Estimated by a model fitted to DFT

beta-Ga2O3 [C2/m], interstitial F next to interstitial H
functional: surrogate DFT-HSE06
pair binding energy for EF = Ev + Eg/2 (positive if bound): 0.97 eV

cuprite (copper(I) oxide), Ga–Na complex (Ga_O–Na_i)
functional: ML-predicted DFT-HSE06
pair binding energy for (Ga_O–Na_i) (q = +2) from Ga_O (q = +1) + Na_i (q = +1) (positive if bound): -0.12 eV

cubic indium(III) oxide, Lu–F complex (Lu_In–F_i)
functional: ML-predicted DFT-HSE06
pair binding energy for (Lu_In–F_i) (q = -1) from Lu_In (q = 0) + F_i (q = -1) (positive if bound): 0.43 eV

sapphire (aluminum oxide), Ga–W complex (Ga_Al–W_Al)
functional: estimated DFT-HSE06
remark: shallow levels aren't counted
(+/0) thermodynamic transition level above the valence band edge: 5.21 eV